# Learned estimates of DFT results for materials that may not exist (not calculations)

With ML-GW (G₀W₀@HSE06), we obtain for As2 Mg2 Zn1 (P3m1) a predicted electronic band gap of 1.47 eV.
With ML-HSE06 hybrid DFT, we obtain for Ag1 F12 K2 Rh3 (R-3m) a predicted electronic band gap of 3.17 eV.
Calculations on Ba2 Se5 Zn3 (P-1) with ML-GW (G₀W₀@r2SCAN) yield a predicted electronic band gap of 3.17 eV.
With ML-HSE06 hybrid DFT, we obtain for Cu1 O4 W2 (Imm2) a predicted electronic band gap of 0.07 eV.
Calculations on In5 Na1 Te6 (P-3m1) with ML-HSE06 hybrid DFT yield a predicted electronic band gap of 0.00 eV.
With ML-HSE06 hybrid DFT, we obtain for Mn1 Os2 Ti1 (Fm-3m) a predicted electronic band gap of 0.00 eV.
With ML-HSE06 hybrid DFT, we obtain for O32 Sc21 Ti3 (Cmcm) a predicted electronic band gap of 0.91 eV.
With ML-HSE06 hybrid DFT, we obtain for Al2 Na1 Rb1 Te4 (C2/c) a predicted electronic band gap of 2.73 eV.
Calculations on As4MoSe10 (Cm) with ML-HSE06 hybrid DFT yield a predicted electronic band gap of 0.24 eV.
Calculations on YCuZnP2 (C2/c) with ML-evGW0 yield a predicted electronic band gap of 0.53 eV.
Calculations on Bi2 Sr1 Te4 (R-3m) with ML-HSE06 hybrid DFT yield a predicted electronic band gap of 1.13 eV.
With ML-HSE06 hybrid DFT, we obtain for Fe2 In1 Sb1 Zr2 (I-42d) a predicted electronic band gap of 0.74 eV.